Estimated by a model fitted to DFT

estimated DFT-r2SCAN predicts that diffusion of C-site Li via C vacancies in silicon carbide [F-43m, no. 216] (3C, q = +1) has a migration barrier of 4.79 eV.